Machine-learning estimates, not calculations

ML-estimated HSE06 run on monoclinic HfO2, F_i-Li_i pair (remark: shallow levels aren't counted) finished: transition level for +1/0 relative to the VBM = 1.04 eV